At the ML-r²SCAN and r²SCAN+rVV10 level, strontium hydride iodide (SrHI) (#129) shows a total (electronic + ionic) dielectric constant of 8.3. According to ML-r²SCAN+U and HSE06, K2TlPu3O12 (#166) has a total (electronic + ionic) dielectric constant of 13.9.